Estimates, from a fitted model

The ML-estimated melting point of Ni₂₃Al₆ is close to 1544 K.